Neural-network predictions for real and hypothetical materials (not calculations):

[ML-r2SCAN meta-GGA] rhombohedral TbSc2Zn2Ni2 in R3 (remark: 4f levels left out): predicted E_gap = 0.0 eV